Predictions of a model fitted to DFT:

Q: What does ML-r2SCAN give for CsFO3W [P-1, no. 2] (remark: without LO-TO splitting)?
A: The highest optical phonon frequency at Γ is 1003 cm-1.